Estimates, from a fitted model

Columns: ML-estimated atomic volume [Å³]; ML-estimated Debye temperature θ_D [K]
SrTa₂Bi₂S₉: 23.1 226
monoclinic FeC₂O₃Br₈H₂ (C2/c, No. 15): 23.5 146
Tb₂CuTlO₄: 15.53 299
hexagonal SrEuP₂ (P-62m, No. 189): 26.8 266
SrSi₂N₂Se₂: 19.01 338
cubic CoBaSb (F-43m, No. 216): 27.8 212
NaMgCl₃(H₂O)₂: 14.68 306
Co0.16Fe2.84O4: 10.27 537
Pr₂Cu₂I: 25.7 185
SrMn2As2O8: 13.35 382
H6PdCs4S6: 24.6 147
Li₂ZrSiO₅: 10.93 626
GaNd₃OS₅: 20.9 301
Na1.7Ir0.3CdSn: 26.0 196
YCsO₂: 18.43 338
Ca₂P₂AsO₉: 12.36 483
MnCd₂Fe: 16.88 246
Ga₅F₆: 15.85 265
Y₄Lu₅O₁₃: 14.14 428
HfSiS₀.₉₇O₀.₀₃: 16.56 452
Ga₁₀PtPb₃O₂₀: 13.05 355
Mg(As₂Ir₃)₂: 15.40 266
orthorhombic CoAlH₁₄ (Imma, No. 74): 9.61 339
Cs₂AgH₆N₃: 15.20 180
N6.9Nb0.1H5: 9.85 289
ScCu0.06Ni0.94Sb: 18.65 392
orthorhombic NiZrMo₃O₁₂ (Pna2₁, No. 33): 15.07 367
LuAlZnIn3: 21.8 217
Ba₃NiCuO₆: 15.09 315
Sr2TeO5: 13.94 422
NiO₂: 9.76 472
B₂Cu₂FeIr₅: 12.02 309